Calculated results with some random noise added

HfZrO4 (HZO) (Pc), complex formed by C on the O site and Ta on the Hf site, ordered alloy phase; approximate DFT-HSE06; transition level above valence band (+3/-1): 2.72 eV
rutile titanium dioxide, complex formed by Nb on the Ti site and an O-site vacancy; approximate DFT-HSE06 (remark: sensitive to the host's soft mode; Nb_Ti–v_O(+3) may not be converged); transition level below conduction band (+3/0): 0.21 eV
4H-silicon carbide, complex formed by Mg on the Si site and an interstitial F atom; approximate DFT-HSE06; binding energy (positive if they attract) (Mg_Si(0) + F_i(+1) → Mg_Si–F_i(+1)): 1.7 eV
beta-gallium oxide, complex formed by Al on the Ga site and Ca on the Ga site; approximate DFT-HSE06; binding energy (positive if they attract) (between neutral defects): -0.17 eV
theta-alumina, Mg on the Al site; approximate DFT-HSE06; transition level above valence band (0/-1): 0.53 eV
wurtzite aluminum nitride, complex formed by B on the Al site and O on the N site; approximate DFT-HSE06; binding energy (positive if they attract) (B_Al(0) + O_N(+1) → B_Al–O_N(+1)): 0.67 eV
monoclinic hafnium oxide, complex formed by Sc on the Hf site and Sr on the Hf site; approximate DFT-HSE06 (remark: the host may rearrange around Sc_Hf–Sr_Hf(0); the host may rearrange around Sc_Hf–Sr_Hf(-1)); transition level above valence band (0/-1): 1.14 eV
zinc-blende gallium phosphide (F-43m), complex formed by O on the P site and S on the P site; approximate DFT-HSE06 (remark: the host may rearrange around O_P–S_P(0)); binding energy (positive if they attract) (between neutral defects): 1.21 eV
bixbyite indium oxide (Ia-3), complex formed by Zn on the In site and an interstitial F atom; approximate DFT-HSE06 (remark: Zn_In–F_i can rearrange into a lower defect; F_i can rearrange into a lower defect); binding energy (positive if they attract) (Zn_In(-1) + F_i(-1) → Zn_In–F_i(-2)): -0.6 eV
monoclinic zirconia (P21/c), complex formed by Hf on the Zr site and an O interstitial; approximate DFT-HSE06; binding energy (positive if they attract) (Hf_Zr(0) + O_i(+2) → Hf_Zr–O_i(+2)): 0.65 eV
wurtzite gallium nitride (P63mc), complex formed by Ca on the Ga site and an interstitial Be atom; approximate DFT-HSE06; binding energy (positive if they attract) (between neutral defects): 4.29 eV
bixbyite scandium oxide, complex formed by Si on the Sc site and an O-site vacancy; approximate DFT-HSE06; binding energy (positive if they attract) (Si_Sc(+1) + v_O(0) → Si_Sc–v_O(+1)): 0.69 eV
cubic boron arsenide (F-43m), arsenic–boron divacancy; approximate DFT-HSE06 (remark: v_As–v_B(-2) can rearrange into a lower defect; v_As–v_B can rearrange into a lower defect; v_As(-1) can rearrange into a lower defect); binding energy (positive if they attract) (v_As(-1) + v_B(-1) → v_As–v_B(-2)): 2.4 eV
β-silicon nitride (P63/m), complex formed by antisite Si on the N sublattice and a N-site vacancy; approximate DFT-HSE06; transition level above valence band (-2/-3): 4.99 eV
hexagonal lanthanum oxide, complex formed by Al on the La site and F on the O site; approximate DFT-HSE06 (remark: a level of Al_La–F_O(-1) may be missing); binding energy (positive if they attract) (Fermi level at the conduction band's bottom): 0 eV
diamond-cubic germanium, complex formed by a substitutional S impurity and an interstitial H atom; approximate DFT-HSE06 (remark: at or just beyond a band edge in HSE06); transition level below conduction band (+1/-1): 0.2 eV
SiGe (F-43m), Fe migration by the interstitial mechanism, ordered zinc-blende, charge 0, unpaired electrons: 2; approximate DFT-r2SCAN (remark: The search reached its limit of time before it had tried every likely hop, so a lower path is likelier than usual); migration barrier (in all three dimensions): 1.29 eV
diamond cubic Si (Fd-3m), Zn on Si's site next to interstitial Na; approximate DFT-HSE06; binding energy (positive if they attract) (between neutral defects): 2.12 eV
rutile SnO2 (P42/mnm), N on O's site next to interstitial H; approximate DFT-HSE06; transition level above valence band (+1/0): 0.74 eV
zinc-blende GaAs (F-43m), N on As's site next to Te on As's site; approximate DFT-HSE06; binding energy (positive if they attract) (Fermi level at the valence band's top): 0.2 eV
garnet YAG, Ru_i migration, +1 charge state, unpaired electrons: 1; approximate DFT-HSE06; migration barrier (along [1 1 1]): 1.05 eV
sinoite (disilicon dinitride oxide), complex formed by antisite O on the N sublattice and a N-site vacancy; approximate DFT-HSE06 (remark: v_N(0) can rearrange into a lower defect; v_N can rearrange into a lower defect); binding energy (positive if they attract) (Fermi level at mid-gap): 1.81 eV
rutile germanium dioxide, complex formed by As on the Ge site and N on the O site; approximate DFT-HSE06 (remark: As_Ge–N_O(+4) has rearranged away from the named sites; As_Ge–N_O(+4) may not be converged); transition level above valence band (+4/+1): 0.73 eV
hafnon (hafnium silicate), complex formed by F on the O site and a Hf-site vacancy; approximate DFT-HSE06 (remark: the host may rearrange around F_O–v_Hf(+2); a lower state of F_O–v_Hf(+2) may be missing; the host may rearrange around F_O–v_Hf(+1)); transition level above valence band (+2/+1): 1.15 eV
ordered crystalline IGZO, Ta_i migration, +5 charge state; approximate DFT-HSE06 (remark: The r2SCAN search in the smaller supercell gave a path whose top lies 0.4 eV above this path's highest saddle in that same cell; In r2SCAN a form with the displaced host atom further from the guest, or the host further rearranged, lies up to 1.2 eV below the lowest compact form); migration barrier (along [0 1 0]): 1.78 eV
Rh (Fm-3m), Mn migration by the vacancy mechanism, fcc, on Rh's site, paired with a vacancy of Rh; approximate DFT-r2SCAN; migration barrier (in all three dimensions): 1.88 eV
CaF2 (calcium fluoride) (Fm-3m), calcium divacancy; approximate DFT-HSE06 (remark: the host may rearrange around v_Ca–v_Ca(0); the host may rearrange around v_Ca(0)); binding energy (positive if they attract) (v_Ca(0) + v_Ca(0) → v_Ca–v_Ca(0)): 1.4 eV
periclase (magnesium oxide), complex formed by F on the O site and Ti on the Mg site; approximate DFT-HSE06; binding energy (positive if they attract) (F_O(+1) + Ti_Mg(+2) → F_O–Ti_Mg(+3)): -0.89 eV
hexagonal boron nitride, complex formed by Al on the B site and Mg on the B site; approximate DFT-HSE06 (remark: Al_B–Mg_B(0) has rearranged away from the named sites); binding energy (positive if they attract) (between neutral defects): 0.74 eV
C (carbon) (Fd-3m), complex formed by a substitutional Be impurity and a substitutional P impurity; approximate DFT-HSE06; binding energy (positive if they attract) (between neutral defects): 5.01 eV